## a-Se<sub>67</sub>S<sub>18</sub>Ge<sub>15</sub>
ML-r2SCAN+rVV10 results
remark: a learned potential made the glass
Young's modulus E: 11.7 GPa

## Li<sub>66</sub>Ga<sub>18</sub>Ge<sub>16</sub> metallic glass
ML-r2SCAN+rVV10 results
remark: a learned potential made the glass
Young's modulus E: 49.1 GPa

## a-Si<sub>0.6</sub>Lu<sub>0.4</sub>O<sub>x</sub>N<sub>y</sub> (N/(N+O) = 0.27)
ML-r2SCAN+rVV10 results
remark: a learned potential made the glass
Young's modulus E: 116 GPa

## amorphous Si40B33P27 oxide
ML-r2SCAN+rVV10 results
remark: a learned potential made the glass
Young's modulus E: 49.0 GPa

## a-Al<sub>0.59</sub>B<sub>0.18</sub>Zr<sub>0.16</sub>Si<sub>0.07</sub>O<sub>x</sub>N<sub>y</sub> (N/(N+O) = 0.4)
ML-r2SCAN+rVV10 results
remark: a learned potential made the glass
Young's modulus E: 156 GPa

## amorphous Al<sub>2</sub>O<sub>3</sub>-doped BaO (11.1 mol% Al<sub>2</sub>O<sub>3</sub>)
ML-r2SCAN+rVV10 results
remark: a learned potential made the glass
Young's modulus E: 44.1 GPa

## a-HfO<sub>2</sub>-ZrO<sub>2</sub>-Y<sub>2</sub>O<sub>3</sub> (21.9 mol% ZrO<sub>2</sub> and 4.2 mol% Y<sub>2</sub>O<sub>3</sub>, balance HfO<sub>2</sub>)
ML-r2SCAN+rVV10 results
remark: a learned potential made the glass
Young's modulus E: 146 GPa

## a-La<sub>2</sub>O<sub>3</sub>-HfO<sub>2</sub>-Al<sub>2</sub>O<sub>3</sub> (18.2 mol% HfO<sub>2</sub> and 10 mol% Al<sub>2</sub>O<sub>3</sub>, balance La<sub>2</sub>O<sub>3</sub>)
ML-r2SCAN+rVV10 results
remark: a learned potential made the glass
Young's modulus E: 86 GPa

## amorphous Nb78Ta11B11
ML-r²SCAN results
remark: a learned potential made the glass; the modulus is about 15% above a fully relaxed glass's
Young's modulus E: 121 GPa

## Fe<sub>56</sub>P<sub>34</sub>Hf<sub>10</sub> metallic glass
ML-r²SCAN results
remark: a learned potential made the glass; the modulus is about 15% above a fully relaxed glass's
Young's modulus E: 150 GPa

## Fe<sub>69</sub>B<sub>25</sub>Hf<sub>6</sub> metallic glass
ML-r²SCAN results
remark: a learned potential made the glass; the modulus is about 15% above a fully relaxed glass's
Young's modulus E: 180 GPa

## amorphous Mg66Ni24Si10 oxide
ML-r2SCAN+rVV10 results
remark: a learned potential made the glass
Young's modulus E: 118 GPa

## a-Al<sub>0.59</sub>Hf<sub>0.32</sub>Mg<sub>0.09</sub>O<sub>x</sub>N<sub>y</sub> (N/(N+O) = 0.2)
ML-r2SCAN+rVV10 results
remark: a learned potential made the glass
Young's modulus E: 159 GPa

## amorphous B59Ti35Sn6 oxide
ML-r2SCAN+rVV10 results
remark: a learned potential made the glass
Young's modulus E: 63 GPa

## Co<sub>57</sub>Fe<sub>32</sub>Hf<sub>11</sub> metallic glass
ML-r²SCAN results
remark: a learned potential made the glass; the modulus is about 15% above a fully relaxed glass's
Young's modulus E: 152 GPa

## a-Si<sub>74</sub>Ga<sub>18</sub>Te<sub>8</sub>
ML-r2SCAN+rVV10 results
remark: a learned potential made the glass
Young's modulus E: 88 GPa

## amorphous In64Al29Zr7 oxide
ML-r2SCAN+rVV10 results
remark: a learned potential made the glass
Young's modulus E: 117 GPa

## amorphous Nb<sub>2</sub>O<sub>5</sub>-doped SrO (3.6 mol% Nb<sub>2</sub>O<sub>5</sub>)
ML-r2SCAN+rVV10 results
remark: a learned potential made the glass
Young's modulus E: 52.3 GPa

## amorphous Zn59Ge22W15Zr4 oxide
ML-r2SCAN+rVV10 results
remark: a learned potential made the glass
Young's modulus E: 74 GPa

## Zr<sub>65</sub>Ba<sub>35</sub> metallic glass
ML-r²SCAN results
remark: a learned potential made the glass; the modulus is about 15% above a fully relaxed glass's
Young's modulus E: 26.7 GPa

## a-Si<sub>0.58</sub>Mg<sub>0.23</sub>La<sub>0.19</sub>O<sub>x</sub>N<sub>y</sub> (N/(N+O) = 0.53)
ML-r2SCAN+rVV10 results
remark: a learned potential made the glass
Young's modulus E: 131 GPa

## amorphous GeO<sub>2</sub>/Ga<sub>2</sub>O<sub>3</sub>-doped SnO<sub>2</sub> (20.3 mol% GeO<sub>2</sub> and 1.5 mol% Ga<sub>2</sub>O<sub>3</sub>)
ML-r2SCAN+rVV10 results
remark: a learned potential made the glass
Young's modulus E: 114 GPa

## a-B<sub>2</sub>O<sub>3</sub>-TiO<sub>2</sub>-P<sub>2</sub>O<sub>5</sub> (34.7 mol% TiO<sub>2</sub> and 9.9 mol% P<sub>2</sub>O<sub>5</sub>, balance B<sub>2</sub>O<sub>3</sub>)
ML-r2SCAN+rVV10 results
remark: a learned potential made the glass
Young's modulus E: 44.9 GPa

## a-Ti<sub>0.52</sub>Zr<sub>0.41</sub>Hf<sub>0.07</sub>O<sub>2</sub>
ML-r2SCAN+rVV10 results
remark: a learned potential made the glass
Young's modulus E: 133 GPa

## a-Si<sub>0.77</sub>Y<sub>0.23</sub>O<sub>x</sub>N<sub>y</sub> (N/(N+O) = 0.45)
ML-r2SCAN+rVV10 results
remark: a learned potential made the glass
Young's modulus E: 135 GPa

## a-ZnO-WO<sub>3</sub>-GeO<sub>2</sub> (22 mol% WO<sub>3</sub> and 13 mol% GeO<sub>2</sub>, balance ZnO)
ML-r2SCAN+rVV10 results
remark: a learned potential made the glass
Young's modulus E: 67 GPa

## a-Ni<sub>37</sub>Al<sub>23</sub>N<sub>20</sub>B<sub>20</sub>
ML-r²SCAN results
remark: a learned potential made the glass; the modulus is about 15% above a fully relaxed glass's
Young's modulus E: 154 GPa

## amorphous Al38La31Si31 oxide
ML-r2SCAN+rVV10 results
remark: a learned potential made the glass
Young's modulus E: 87 GPa

## a-Ca<sub>0.87</sub>Hf<sub>0.13</sub>O<sub>x</sub>N<sub>y</sub> (N/(N+O) = 0.08)
ML-r2SCAN+rVV10 results
remark: a learned potential made the glass
Young's modulus E: 77 GPa

## W<sub>61</sub>Si<sub>23</sub>P<sub>16</sub> metallic glass
ML-r²SCAN results
remark: a learned potential made the glass; the modulus is about 15% above a fully relaxed glass's
Young's modulus E: 218 GPa

## a-B<sub>2</sub>O<sub>3</sub>-SiO<sub>2</sub>-HfO<sub>2</sub> (31.1 mol% HfO<sub>2</sub> and 24.2 mol% B<sub>2</sub>O<sub>3</sub>, balance SiO<sub>2</sub>)
ML-r2SCAN+rVV10 results
remark: a learned potential made the glass
Young's modulus E: 60 GPa

## a-Zr<sub>78</sub>P<sub>17</sub>H<sub>5</sub>
ML-r²SCAN results
remark: a learned potential made the glass; the modulus is about 15% above a fully relaxed glass's
Young's modulus E: 100 GPa